Surrogate-model predictions

According to surrogate r²SCAN+rVV10, R-3m CuRhO2(01-12) on F-43m CdS(100) has a separation work of 1.29 J/m².
According to surrogate r²SCAN+rVV10, P-6m2 NbN(10-10) on C2/m TiO(20-1) has a separation work of 3.82 J/m².
According to surrogate r²SCAN+rVV10, Pm$\bar{3}$m TiRu(100)/I4/mcm pentatungsten trisilicide (100) has a separation work of 3.7 J/m².
According to surrogate r²SCAN+rVV10, P6/mmm MgB2(10-11) on I4/mcm Pt3Ge(211) has a separation work of 2.97 J/m².
At the surrogate r²SCAN+rVV10 level, Pnma iridium monosilicide (010)/P6$_{3}$/mmc magnesium(10$\bar{1}$0) shows a separation work of 2.86 J/m².
According to surrogate r²SCAN+rVV10, I4/mmm titanium hydride (101)/R$\bar{3}$m KPrTe$_{2}$(0001) (remark: this method failed a lab check: work of separation) has a separation work of 0.28 J/m².
According to surrogate r²SCAN+rVV10, Fm-3m Pt(111) on P42/mnm NiF2(101) (remark: this method failed a lab check: work of separation) has a separation work of 0.93 J/m².
According to surrogate r²SCAN+rVV10, Fm$\bar{3}$m diiridium phosphide (111)/Pm$\bar{3}$n trimolybdenum silicide (111) has a separation work of 5.09 J/m².
According to surrogate r²SCAN+rVV10, Pnma cobalt monoboride (110)/I$\bar{4}$2d silver gallium sulfide (101) (remark: this method failed a lab check: work of separation) has a separation work of 2.13 J/m².
At the surrogate r²SCAN+rVV10 level, Pn$\bar{3}$m cuprous oxide (111)/4H silicon carbide (0001)A shows a separation work of 2.96 J/m².
According to surrogate r²SCAN+rVV10, P6/mmm YGa$_{2}$(10$\bar{1}$1)/I4/mcm Cr$_{5}$B$_{3}$(001) has a separation work of 3.58 J/m².
At the surrogate r²SCAN+rVV10 level, P63/mmc Hf2S(10-12) on I4/mcm Hf2Si(001) shows a separation work of 3.38 J/m².
At the surrogate r²SCAN+rVV10 level, Im$\bar{3}$m lithium(100)/P$\bar{3}$m1 dititanium oxide (10$\bar{1}$0) shows a separation work of 1.89 J/m².
At the surrogate r²SCAN+rVV10 level, R$\bar{3}$m thallium(I) oxide (0001)/R$\bar{3}$c indium fluoride (0001) shows a separation work of 0.39 J/m².
According to surrogate r²SCAN+rVV10, P6$_{3}$/mmc Nb$_{4}$AlC$_{3}$(0001)/R$\bar{3}$m thorium(IV) nitride (0001) (remark: this method failed a lab check: work of separation) has a separation work of 2.62 J/m².
At the surrogate r²SCAN+rVV10 level, P63/mmc AuSn(0001) on P-3m1 La2O3(01-11) (remark: this method failed a lab check: work of separation) shows a separation work of 0.92 J/m².
At the surrogate r²SCAN+rVV10 level, cobalt(0001) in contact with lithium carbonate (001) (remark: this method failed a lab check: a work of adhesion's change between two substrates) shows an ideal work of separation (W$_{sep}$) of 0.42 J/m².
According to surrogate r²SCAN+rVV10, F$\bar{4}$3m NiMnSb(111)/Pbcn dimolybdenum carbide (101) has a separation work of 3.98 J/m².
According to surrogate r²SCAN+rVV10, P$\bar{3}$m1 MgO$_{2}$H$_{2}$(0001)/Fm$\bar{3}$m germanium telluride (111) has a separation work of 0.24 J/m².
According to surrogate r²SCAN+rVV10, P6$_{3}$/mmc molybdenum diselenide (0001)/R$\bar{3}$m RbTbSe$_{2}$(0001) has a separation work of 0.27 J/m².
At the surrogate r²SCAN+rVV10 level, I4/mmm TiAl3(101) on Pm-3m LuMg(100) shows a separation work of 3 J/m².
According to surrogate r²SCAN+rVV10, P6$_{3}$/mmc Pm(0001)/P6/mmm NdGa$_{2}$(10$\bar{1}$1) has a separation work of 2.35 J/m².
At the surrogate r²SCAN+rVV10 level, Fm$\bar{3}$m calcium oxide (100)/P$\bar{1}$ HZO(001) [baddeleyite (001)] shows a separation work of 1.03 J/m².
At the surrogate r²SCAN+rVV10 level, P$\bar{3}$m1 CaCd$_{2}$Sb$_{2}$(0001)/Fm$\bar{3}$m potassium hexachloroplatinate (111) shows a separation work of 0.5 J/m².